{"compound": "Mg2Ta4Zn9CrAu6", "space_group": "Pm", "method": "ML-r2SCAN meta-GGA", "reflectivity for light of wavelength 650 nm [%]": 56.9}
{"compound": "Pt2Fe2Ag", "space_group": "C2/m", "method": "ML-r2SCAN meta-GGA", "reflectivity for light of wavelength 650 nm [%]": 60.3}